Within ML-DFT-r2SCAN, the gadolinium rhenium oxide GdRe₂O₆ (No. 162) is found to have a second-order elastic constant C13 of 133 GPa.
Within ML-DFT-r2SCAN, the Ba-Pd-In compound Ba₃Pd₁₀In (No. 71) is found to have a second-order elastic constant C13 of 71 GPa.
Ba3Ru2GeSi (Imm2) was studied in ML-DFT-r2SCAN, where its second-order elastic constant C13 equals 13 GPa.
the cobalt chromium carbide CoCrC₂ (No. 166) was studied in ML-DFT-r2SCAN, where its second-order elastic constant C13 equals 151 GPa.
Within ML-DFT-r2SCAN, the Mn-Cr-Mo compound Mn₉Cr₂₀Mo₃ (No. 113) is found to have a second-order elastic constant C13 of 40 GPa.
Sr₃GeO₅ (No. 140) was studied in ML-DFT-r2SCAN, where its second-order elastic constant C13 equals 53 GPa.
Within ML-r²SCAN+rVV10, Sr2AlSe4 (P21/m) is found to have a second-order elastic constant C13 of 27 GPa.
Y₃As₂PtSn₃ (No. 189) was studied in ML-DFT-r2SCAN, where its second-order elastic constant C13 equals 65 GPa.
Within ML-DFT-r2SCAN, the Ce-Mn-Nb-Rh compound Ce₃Mn₉Nb₈Rh₄ (No. 63) is found to have a second-order elastic constant C13 of 73 GPa.
Within ML-r²SCAN+U and HSE06, CuPO₃F·2H₂O (No. 14) is found to have a second-order elastic constant C13 of 33 GPa.
Within ML-DFT-r2SCAN, the manganese titanium silicide MnTi₆Si₂ (No. 189) is found to have a second-order elastic constant C13 of 90 GPa.
Within ML-DFT-r2SCAN, UBi₄Ru₂SO₁₂ (No. 2) is found to have a second-order elastic constant C13 of 55 GPa.
Hf₂CdCu₂SiPd₂S₈ (No. 45) was studied in ML-DFT-r2SCAN, where its second-order elastic constant C13 equals 67 GPa.
Within ML-DFT-r2SCAN, the zirconium titanium gallium carbide Zr₂Ti₇Ga₈C₁₅ (No. 31) is found to have a second-order elastic constant C13 of 99 GPa.
Within ML-DFT-r2SCAN, the Nb-In compound Nb₃In₂ (No. 139) is found to have a second-order elastic constant C13 of 97 GPa.
Within ML-DFT-r2SCAN, the calcium iron hafnium sulfide Ca₂Fe₂HfS₅ (No. 12) is found to have a second-order elastic constant C13 of 41 GPa.